Task: estimate the ML-GGA-PBEsol result for Ni5FeVTa2Gd3N3 [C2/m].
Answer: predicted bandgap 0.0 eV

Task: estimate the ML-HSE result for NdRbS2 [R-3m] (remark: 4f levels left out).
Answer: predicted bandgap 3.1 eV

Task: estimate the ML-r2SCAN+rVV10 with HSE06 band edges result for an Al (111) coating on Sr2TiO4 (001) (K2NiF4 structure).
Answer: Schottky barrier to the conduction band -0.2 eV

Task: estimate the ML-r²SCAN result for Ga6Ir3Ti2 [P321].
Answer: plasma frequency 2.4 eV

Q: What does ML-r2SCAN+rVV10 give for a-Sn28Ge5.3O66.7 (remark: a learned potential made the glass)?
A: The ΔE_form is -1.7 eV/atom.

Task: estimate the ML-r²SCAN result for cobalt-iron-zirconium-boron metallic glass (71 at.% Co, 14 at.% Fe, 5 at.% Zr and 10 at.% B) (remark: a learned potential made the glass).
Answer: ΔE_form 0.0 eV/atom

Q: What does ML-HSE06 with spin–orbit coupling give for In0.125Al0.3125Ga0.5625As/AlxGa1−xAs (x = 0.3125), coherently strained to (001)-oriented Al0.375Ga0.625P (remark: this method failed a lab check)?
A: The barrier height for holes going from In0.125Al0.3125Ga0.5625As to Al0.3125Ga0.6875As is 0.1 eV.

Q: What does ML-r2SCAN+rVV10 give for LaSmI2O2 [P21/c] (remark: 4f levels left out)?
A: The predicted bandgap is 3.6 eV.

Task: estimate the ML-r2SCAN+rVV10 with HSE06 band edges result for a SrSn (010) contact on SrMg2Sb2 (0001) (remark: this method failed a lab check).
Answer: Schottky barrier to the conduction band 0.4 eV

Q: What does ML-r2SCAN with HSE06 band edges give for the c-BN (110)–IrGa interface (remark: this method failed a lab check)?
A: The Schottky barrier to the conduction band is 2.9 eV.

Q: What does ML-r²SCAN give for La12HfZnSiNi4 [Cm]?
A: The bulk elastic modulus is 39 GPa.

Q: What does ML-r²SCAN give for KAsBrF3 [P-1]?
A: The E_f is -2.2 eV/atom.

Q: What does ML-r2SCAN+rVV10 with HSE06 band edges give for a MoC (11-20) contact on NdOBr (001) (remark: this method failed a lab check; 4f levels left out)?
A: The Schottky barrier to the conduction band is 1.5 eV.

Task: estimate the ML-r2SCAN with HSE06's shift result for amorphous P66Ca34 oxynitride with 18% N (remark: a learned potential made the glass; this method failed a lab check).
Answer: predicted Tauc band gap 6.3 eV

Q: What does ML-r²SCAN give for a-Al19.4Mg11.1Ga8.2Ta2.5O58.8 (remark: a learned potential made the glass)?
A: The static dielectric constant is 10.

Task: estimate the ML-r2SCAN+rVV10 with HSE06 band edges result for a BaMoO4 (001)/KPrS2 (0001) stack (remark: 4f levels left out).
Answer: barrier height for holes going from BaMoO4 to KPrS2 -4.4 eV

Q: What does ML-r²SCAN give for amorphous Fe65Hf19Ni16 (remark: a learned potential made the glass)?
A: The ΔE_form is 0.0 eV/atom.

Task: estimate the ML-HSE result for magnesium fluoride(001) [P212121] (from the bulk band edges).
Answer: valence band maximum below the vacuum level 11.1 eV

Q: What does ML-r2SCAN+rVV10 give for Fddd TiSi2(111) on I4/mmm CaO2(001) (remark: this method failed a lab check)?
A: The ideal work of separation is 4.8 J/m^2.

Q: What does ML-HSE06 with spin–orbit coupling give for In0.1875Al0.5Ga0.3125P/InP, coherently strained to (001)-oriented GaP (remark: this method failed a lab check)?
A: The barrier height for holes going from In0.1875Al0.5Ga0.3125P to InP is -0.6 eV.

Task: estimate the ML-r2SCAN+rVV10 with HSE06 band edges result for As-site P in RbGe3As3 [Pnma] (optimal growth conditions for forming the defect) (remark: further charges may be stable).
Answer: formation energy ΔE_f with the Fermi level at the center of the bandgap 0.0 eV

Q: What does ML-r²SCAN give for a neutral O vacancy defect in RuLaCu2O6 [Pc] (in the oxygen-rich limit)?
A: The formation energy E_f is 2.6 eV.

Q: What does ML-r²SCAN give for Ca2O3 [P21/c] (at 300 kelvin)?
A: The isotope-pure lattice thermal conductivity (LTC) is 5 W m⁻¹ K⁻¹.

Q: What does ML-r²SCAN give for Zn3Cs2Te4(001) [Ibam]?
A: The valence band maximum below the vacuum level is 2.6 eV.